ML estimates for materials that may not exist (not calculations)

Crystal	Theory	Remark	Work of separation [J/m²]
Ru(0001) on TiO2-terminated cubic perovskite-type BaTiO₃(001)	ML-r²SCAN+rVV10	this method failed a lab check	2.1